ZrVSi on top of diamond(111) by ML-r2SCAN with HSE06 band edges (remark: this method failed a lab check) -> electron barrier 4.06 eV
CaMn3(P2S7)2 (P21/c) by ML-r2SCAN+U (remark: without LO-TO splitting) -> top optical phonon 615 cm-1
Mg6In4Te3Se9 (P4/n) by ML-r2SCAN meta-GGA -> shear modulus 13.1 GPa
PbHf0.75Ge0.25O3/KNb0.5Sb0.5O3 on PrScO3(001) by an ML model of a dielectric-dependent hybrid with spin–orbit coupling (remark: this method failed a lab check) -> electron barrier from the first layer into the second -0.14 eV
LaYO₃(001) (Pnma) grown on C(111) (Fd-3m), lattice match 4 by ML-r2SCAN+rVV10 with HSE06 band edges -> valence offset (film less substrate) -1.68 eV
orthorhombic perovskite-structured NaTaO₃(001)/Pt(001) interface by ML-r2SCAN+rVV10 with HSE06 band edges -> electron barrier 0.96 eV
Sr₂Pt₆GeGa (P1) by ML-r2SCAN meta-GGA -> plasma frequency 2.94 eV
Nb-terminated aluminium diboride-structured NbB₂(0001)/Rh(111) interface by ML-r2SCAN+rVV10 (remark: this method failed a lab check) -> work of separation 6.16 J/m²
amorphous tantalum bismuth niobium oxide (Ta₀.₆₂Bi₀.₂₃Nb₀.₁₅O₂.₂₇) by ML-r2SCAN+rVV10 (remark: a learned potential made the glass) -> Young's modulus 77 GPa
sodium gallium chromium sulfide (NaGaCr₄S₈) (F-43m) by ML-r2SCAN meta-GGA (remark: without LO-TO splitting) -> top optical phonon 386 cm-1
a-SiSrHfON (22.2 at.% Si, 10.9 at.% Sr, 5.9 at.% Hf, 48.8 at.% O and 12.2 at.% N) by ML-r2SCAN+rVV10 (remark: a learned potential made the glass) -> formation energy -2.82 eV/atom
magnesium tin phosphide (Mg₇SnP₆) (P2₁) by ML-HSE06 hybrid DFT -> predicted band gap 1.92 eV
a-B-Al-H-O (20 at.% Al, 13 at.% H and 6 at.% O, balance B, density 1.777 g/cm³) by ML-r2SCAN+rVV10 (remark: a learned potential made the glass) -> formation energy -0.22 eV/atom
amorphous barium lanthanum titanium oxide (Ba₀.₇₁La₀.₂Ti₀.₀₉O₁.₁₉) by ML-r2SCAN with HSE06's shift (remark: a learned potential made the glass; this method failed a lab check) -> predicted Tauc gap 3.96 eV
Ru5Pt2 (C2/m), (11-1) surface by ML-r2SCAN meta-GGA -> work function 4.70 eV
In0.0625Al0.875Ga0.0625As/Si0.625Ge0.375 on Ge(110) by ML-HSE06 with spin–orbit coupling (remark: this method failed a lab check) -> electron barrier from the first layer into the second -0.27 eV